Approximate values from a learned model for known or invented materials (not simulated directly):

compound	space group	case	method	remark	result
3C-SiC(001)–YAs interface	-	-	ML-r2SCAN with HSE06 band edges	this method failed a lab check	Schottky barrier to the conduction band 0.6 eV
Ba2ScPaO6	#225	-	ML-r2SCAN+rVV10	-	formation energy from the elements -3.7 eV/atom
TiTa2N (110)	#129	-	an ML model of the study of adsorption in HSE06 (starting from r2SCAN's structures)	-	H adsorption energy (HSE06) -1.3 eV
Si1−xGex (x = 0.1875)/Si0.21875Ge0.6875Sn0.09375 heterostructure on a (110) GaAs0.9375P0.0625 substrate	-	-	ML-HSE06 + spin-orbit coupling	this method failed a lab check	valence-band offset (first layer minus the second layer) -0.5 eV
BaNbVO6	#26	-	ML-r²SCAN	-	shear modulus μ 44 GPa
LaHS	P63/mmc	-	ML-r²SCAN	-	K0 80 GPa
non-crystalline (SiO2)0.795(B2O3)0.108(La2O3)0.054(P2O5)0.042	-	-	ML-r2SCAN+rVV10	a learned potential made the glass	Young's modulus 54 GPa
La6Co3Te (10-2)	#11	-	ML-r²SCAN	-	specific surface energy 0.6 J m-2
PbSn3S4	#221	-	ML-r2SCAN+rVV10	-	K0 60 GPa
B6O3N4	#176	-	ML-r²SCAN	-	electronic contribution to the dielectric constant from r2SCAN 3.1
Co2MnSi(110) [Fm-3m] deposited on CaO2(001) [I4/mmm]	-	-	ML-r2SCAN+rVV10	this method failed a lab check	work of separation W_sep 3.5 J m-2
Ca2Ga3Sn	Fmmm	(011) surface	ML-r²SCAN	-	WF 3.4 eV
Pnma LaFeO3(110) on Pnma SrIn2O4(001), fit 3	-	-	ML-r2SCAN+rVV10	this method failed a lab check	work of separation W_sep 1.7 J m-2
MgAs2	#98	Sn_{As}	ML-r2SCAN with HSE06 band edges	further charges may be stable	(0/1+) donor level above the valence band 0.4 eV
CaAg6Ge3Sb	#187	-	ML-r²SCAN	-	shear modulus μ 21 GPa
Rb13Sr2Ti2Ni4O17	#12	-	ML-r²SCAN	-	mh* 25 m_0
Mo(110) [Im-3m]/InVO4(001) [Cmcm] Schottky contact	-	-	ML-r2SCAN+rVV10 with HSE06 band edges	this method failed a lab check	Schottky barrier to the conduction band 0.8 eV
BaSnxTi1−xO3 (x = 0.25)/LaGaxSc1−xO3 (x = 0.5) heterostructure on a (001) SrTiO3 substrate	-	-	an ML model of a dielectric-dependent hybrid + spin-orbit coupling	this method failed a lab check	conduction-band offset (second layer minus the first layer) 3.1 eV
Ho6Sb3TeSe2	#12	-	ML-r2SCAN+rVV10	-	unscreened plasma frequency 4.0 eV
amorphous Sb5Se45S50	-	-	ML-r2SCAN+rVV10	a learned potential made the glass	Young's modulus 11 GPa
AgVO3·H2O	#62	Nb_{V}	ML-DD-RSH-CAM	further charges may be stable	(0/1+) donor level above the valence band 1.4 eV
non-crystalline Si0.89Ca0.11O0.582N0.872	-	-	ML-r2SCAN+rVV10	a learned potential made the glass	mass density ρm 2.8 g/cm3
Ba3SrNi	#221	-	ML-r²SCAN	-	unscreened plasma frequency 2.4 eV
ScSrAg2Bi2 (100)	#58	-	ML-r2SCAN+rVV10	-	specific surface energy 0.9 J m-2
La9Th4Zr8N21	R3	-	ML-r²SCAN	-	bulk resistivity at room temperature 35 μΩ cm
Si(001)–TiSe interface, with segregated Ba	-	-	ML-r2SCAN with HSE06 band edges	this method failed a lab check	Schottky barrier to the conduction band 0.4 eV
CdBi2I4	#8	-	ML-HSE	-	predicted band gap Eg 1.2 eV
Sr2Au3Sb	#69	-	ML-r²SCAN	-	predicted band gap Eg 0.0 eV
CaCO3(10−14)/Os(0001) interface	-	-	ML-r2SCAN+rVV10	this method failed a lab check	work of separation W_sep 0.8 J m-2
SrYS4 (001)	#125	-	ML-r2SCAN+rVV10	-	valence band maximum below the vacuum level 5.5 eV
Lu2ScGe3ICl2F15	#8	-	ML-HSE	-	predicted band gap Eg 2.7 eV
ordered Ba0.5Sr0.5Ir2S4	#11	-	ML-r2SCAN+rVV10	-	formation energy from the elements -1.0 eV/atom